| Crystal | Functional | Remark | VBM of Gd3BiO3 relative to Si2N2O [eV] |
|---|---|---|---|
| Gd3BiO3(100) (C2/m)/Si2N2O(010) (Cmc21) heterojunction | ML-r2SCAN+rVV10 with HSE06 band edges | 4f levels left out | 4.06 |